Calculated results with some random noise added

zircon-type HfSiO4, Si occupying one Hf site with substitutional Al on the Si site as its nearest neighbour
functional: approximate HSE06
remark: Al_Si–Si_Hf can rearrange into a lower defect
binding energy of the pair in charge state 0: 1.68 eV